formula; space group; functional; electron effective mass [mₑ]
B18H20N8O2Pd; P-1; ML-r2SCAN+rVV10; 8.8
Cl7 Cs1 Sn2 Tl2; Imm2, orthorhombic; ML-r2SCAN+rVV10; 0.49
K1 P2 Sc1 Te6; C2, monoclinic; ML-r2SCAN+rVV10; 0.82
Si3HgSe7; P-1; ML-r2SCAN, without spin-orbit coupling, over all directions; 0.55
Ag1 H1 O6 P2; C2/c, monoclinic; ML-r2SCAN+rVV10; 0.58
At2 Co1; I-42d, tetragonal; ML-r2SCAN+rVV10; 6.3
GeSb4Te6Se; P-3m1; ML-r2SCAN+rVV10; 0.166
K3MnCl7; P4/mbm; ML-r2SCAN+U+rVV10; 4.7
Bi1 Ga1 S8 V2; P-3m1, trigonal; ML-r2SCAN; 1.12
Li2 O3 Zr1; Cmmm, orthorhombic; ML-r2SCAN; 0.78
C30H32N2; P-1; ML-r2SCAN+rVV10; 4.8
Ni1 O2 Ra1; Cmcm, orthorhombic; ML-r2SCAN+U; 1.69
C2 O6 Sr1 Zn1; R-3, rhombohedral; ML-r2SCAN; 0.90
C₁₄H₁₀Y₄O₆Zn; P-1, triclinic; ML-r2SCAN+rVV10; 3.9
Ca4 Mo1 O16 W3; I4₁/a, tetragonal; ML-r2SCAN+U; 6.8
Cl5 K2 N1 O1 Ru1; Pmn2₁, orthorhombic; ML-r2SCAN+rVV10; 5.3
La10Zr3Ga15BiO45; P-1; ML-r2SCAN; 1.73
Ag3 Br12 I6 Nb1 Tl6 V2; P-1, triclinic; ML-r2SCAN+U; 5.8
Cs2Rb3IO6; C2/m; ML-r2SCAN; 0.49
Sr4HgSn2; R-3m; ML-r2SCAN; 0.46
KB(SO4)2; P-1; ML-r2SCAN; 0.61
Ba6 Ge1 K2 Nb8 O29; C2/m, monoclinic; ML-r2SCAN; 0.65
Cd1 Mg2 S1 Se6 Zn4; Cc, monoclinic; ML-r2SCAN+rVV10; 0.175
NH₄O·NH₃; Pca2₁, orthorhombic; ML-r2SCAN+rVV10; 0.64
Al3 La4 O12 Tm1; R32, rhombohedral; ML-r2SCAN; 1.48
F6 Rb1 Tl1 Zn2; Amm2, orthorhombic; ML-r2SCAN; 0.74
Ga1 In1 Mg1 O4; Pc, monoclinic; ML-r2SCAN; 0.29
Ba2 Ga1 Sc1 Te5; P-1, triclinic; ML-r2SCAN+rVV10; 0.51
Al4 H8 O18 Sn1 Ti3; Cc, monoclinic; ML-r2SCAN+rVV10; 13.3
Ca2 Cl2 S1; R-3m, rhombohedral; ML-r2SCAN+rVV10; 0.85
Cu2 Mg1 O4 Ti1; Pmn2₁, orthorhombic; ML-r2SCAN; 1.02
Al4 Ca1 O15 Ti4; Cmc2₁, orthorhombic; ML-r2SCAN; 5.4